Estimates for ideal, clean interfaces

With ML-predicted r²SCAN+rVV10, we obtain for P63/mmc PtSb(10-10) on I4/mcm Fe2B(101) a work of separation (WoS) of 2.08 J m⁻². With ML-predicted r²SCAN+rVV10, we obtain for rhombohedral Pt3Te4(0001) deposited on cubic Ba3SnO(111) a work of separation (WoS) of 1.35 J m⁻². With ML-predicted r²SCAN+rVV10, we obtain for Pm-3m NdZn(110) on P-62m TaN(10-11) a work of separation (WoS) of 2.7 J m⁻². With ML-predicted r²SCAN+rVV10, we obtain for cubic LaSe(100) deposited on cubic TaIr3(100) a work of separation (WoS) of 2.82 J m⁻². Calculations on hexagonal TaS2(0001) deposited on rhombohedral YOF(0001) with ML-predicted r²SCAN+rVV10 (remark: this method failed a lab check: work of separation) yield a work of separation (WoS) of 0.3 J m⁻². With ML-predicted r²SCAN+rVV10, we obtain for cubic Laves phase ScNi2(111) deposited on α-Ta(110) a work of separation (WoS) of 4.92 J m⁻². Calculations on rock-salt GdSb(100) deposited on cubic BAs(100) with ML-predicted r²SCAN+rVV10 (remark: this method failed a lab check: work of separation) yield a work of separation (WoS) of 1.4 J m⁻². With ML-predicted r²SCAN+rVV10, we obtain for bcc Nb(110) deposited on α-Pt2Si(100) a work of separation (WoS) of 4.18 J m⁻².